Hydrogen in an interstitial position in As1 In1 Si1 (space group Imm2, #44) was studied in an ML model of the study of a defect (r2SCAN+rVV10, against HSE06's band edges) (remark: further charges may be stable), where its defect formation energy for a midgap Fermi level, minimized over the allowed atomic chemical potentials equals 1.59 eV. A tin-site vacancy in ordered SnTe0.5S0.5 (space group P2_1, #4) (optimal growth conditions for forming the defect) was studied in ML-r2SCAN+rVV10 with HSE06 band edges (remark: further charges may be stable), where its defect formation energy E^f for a mid-gap Fermi level equals 0.26 eV. Substitutional promethium on the sodium site in Au1 Na2 Sb1 (space group Cmcm, #63) (optimal growth conditions for forming the defect) was studied in ML-r2SCAN+rVV10 with HSE06 band edges (remark: further charges may be stable), where its defect formation energy E^f for a mid-gap Fermi level equals 0.73 eV. Hydrogen in an interstitial position in B13 C2 Li1 (space group Imma, #74) (optimal growth conditions for forming the defect) was studied in ML-r2SCAN with HSE06 band edges (remark: further charges may be stable), where its defect formation energy E^f for a mid-gap Fermi level equals 1.67 eV. Substitutional iodine on the oxygen site in double perovskite calcium magnesium tungstate (optimal growth conditions for forming the defect) was studied in ML-r2SCAN with HSE06 band edges (remark: further charges may be stable), where its defect formation energy E^f for a mid-gap Fermi level equals 2.03 eV. Substitutional holmium on the barium site in Ba2CaWO6 (barium calcium tungstate) (space group I4/m, #87) (optimal growth conditions for forming the defect) was studied in ML-r2SCAN with HSE06 band edges (remark: further charges may be stable), where its defect formation energy E^f for a mid-gap Fermi level equals 0.13 eV. Substitutional europium on the zinc site in Zn2As2O7 (zinc pyroarsenate) (space group C2/c, #15) (optimal growth conditions for forming the defect) was studied in ML-r2SCAN with HSE06 band edges (remark: further charges may be stable), where its defect formation energy E^f for a mid-gap Fermi level equals 0.86 eV. Substitutional fluorine on the tellurium site in Bi6 Ge1 Te10 (space group R-3m, #166) (optimal growth conditions for forming the defect) was studied in ML-r2SCAN with HSE06 band edges (remark: further charges may be stable), where its defect formation energy E^f for a mid-gap Fermi level equals 1.06 eV. Ge vacancy in NaCuHgGeS4 (space group I-4) (in the growth that favours it most) was studied in ML-r2SCAN with HSE06 band edges (remark: further charges may be stable), where its defect formation energy E^f for a mid-gap Fermi level equals 2.66 eV. Substitutional germanium on the phosphorus site in wurtzite-derived Mg2PN3 was studied in an ML model of the study of a defect (r2SCAN, against HSE06's band edges, with one trapped carrier's self-interaction removed) (remark: further charges may be stable), where its defect formation energy for a midgap Fermi level, minimized over the allowed atomic chemical potentials equals 0.29 eV. Al on Mg's site in CaMg3(CO3)4 (space group R32) (in the growth that favours it most) was studied in ML-r2SCAN with HSE06 band edges (remark: further charges may be stable), where its defect formation energy E^f for a mid-gap Fermi level equals 0.88 eV. A sulfur self-interstitial in Li2 S3 Sn1 (space group C2/c, #15) (optimal growth conditions for forming the defect) was studied in ML-r2SCAN with HSE06 band edges (remark: further charges may be stable), where its defect formation energy E^f for a mid-gap Fermi level equals 1.70 eV.